* MgGe(BO3)2 in Cm: ML-r²SCAN+U compression modulus 136 GPa